Estimated by a model fitted to DFT

{"formula": "Co(0001) bonded to MoSi2(101) (molybdenum disilicide structure)", "xc": "surrogate r2SCAN+rVV10", "remark": "this method has passed no lab check, and failed one on pairs that react", "work of separation [J/m²]": 4.17}
{"formula": "rhombohedral CsGeI3(11-20) covered by hexagonal Pt2B(10-10)", "xc": "surrogate r2SCAN+rVV10", "remark": "this method failed a lab check: work of separation", "work of separation [J/m²]": 0.51}